Machine-learning estimates, not calculations

formula & functional & remark & result \\
\hline
rhombohedral InF3(10-14) deposited on rhombohedral RbSmSe2(10-14) & ML-predicted r2SCAN+rVV10 & - & interface separation energy 1.08 J/m² \\
orthorhombic NiGe(101) deposited on orthorhombic AlInN2(010) [wurtzite (10-10)] & ML-predicted r2SCAN+rVV10 & this method failed a lab check: work of separation & interface separation energy 2.08 J/m² \\
Imm2 Cu2GeTe3(101) on P-421m BaSe3(100) & ML-predicted r2SCAN+rVV10 & this method failed a lab check: work of separation & interface separation energy 0.58 J/m² \\
cubic ScAl3(110) deposited on trigonal Ta2C(10-10) & ML-predicted r2SCAN+rVV10 & - & interface separation energy 3.9 J/m² \\
monoclinic In2Ge2O7(110) deposited on rhombohedral MoS2(0001) & ML-predicted r2SCAN+rVV10 & - & interface separation energy 0.33 J/m² \\
cubic MgTe2(100) deposited on rhombohedral AlF3(01-12) & ML-predicted r2SCAN+rVV10 & - & interface separation energy 0.93 J/m² \\
Sr(001)/lithium niobate-type LiTaO3(11−20) & ML-predicted r2SCAN+rVV10 & this method failed a lab check: a work of adhesion's change between two substrates & work of interfacial separation per unit area 1.31 J/m² \\
β-Mo2N(101) deposited on tetragonal CuInSe2(110) & ML-predicted r2SCAN+rVV10 & this method failed a lab check: work of separation & interface separation energy 2.65 J/m² \\
tetragonal HfH2(112) deposited on antifluorite Ir2P(111) & ML-predicted r2SCAN+rVV10 & - & interface separation energy 3.35 J/m² \\
hexagonal ScB2(10-11) deposited on hexagonal MnSb(10-11) & ML-predicted r2SCAN+rVV10 & - & interface separation energy 2.37 J/m² \\
tetragonal Cu2WS4(001) deposited on tetragonal SrMoO4(001) & ML-predicted r2SCAN+rVV10 & - & interface separation energy 0.4 J/m² \\
R-3m CuAlO2(01-12) on Pm-3m UO3(110) & ML-predicted r2SCAN+rVV10 & - & interface separation energy 1.16 J/m² \\